PO2; ML-estimated second-order elastic constant C11; 53 GPa